Surrogate-model predictions

When Im-3m iron (110) covered by P6/mmm BaAg₅ (10-10) is calculated with surrogate r2SCAN+rVV10, the work of separation is 2.39 J/m².